Estimates, from a fitted model

Columns: ML-estimated band gap [eV]; ML-estimated atomic volume [Å³]; ML-estimated formation enthalpy [eV per atom]
NaSc(SO₃)₂ [Pnma, No. 62] is 5.8 13.68 -2.2
Cu₀.₇₀₅₆Ag₀.₀₂₉₄Ga₀.₇₁Ge₀.₂₈₅S₂ is 2.2 19.44 -0.66
Na2CsAgIn4Se8 is 1.9 29.5 -0.9
P4Ag2O11 is 4.9 12.87 -2.0
NdNaNb₂O₇ (neodymium sodium niobium oxide) is 3.6 13.21 -3.1
CsPbI1.24Br1.76 [Pnma] is 2.2 41.3 -1.3
In₀.₃Ga₀.₇Sb₀.₈₈₇As₀.₁₁₃ is 0.49 29.3 -0.20
Zn₀.₉₇Cd₀.₀₃Ga₂Se₄ (zinc cadmium gallium selenide) is 2.4 23.8 -0.79
K₂Sb₂Se₉Sm₂ is 1.4 28.6 -1.1
ordered Cs₀.₅Rb₀.₅AsSe₄ is 1.9 31.4 -0.50
Sm₂.₁Dy₀.₉Te₄ (samarium dysprosium telluride) is 0.55 30.9 -1.7
Na₂ZnSnSe₄ (sodium zinc tin selenide) is 2.0 25.5 -0.9
ZrClO is 1.4 18.05 -2.8
KSr₂V₃O₁₀ (potassium strontium vanadium oxide) is 2.9 15.56 -2.8
Y₀.₉₉Eu₀.₀₁OBr is 5.7 20.1 -3.3
Ba₀.₈Sr₀.₂S (barium strontium sulfide) [Fm3̄m, No. 225] is 3.7 31.4 -2.4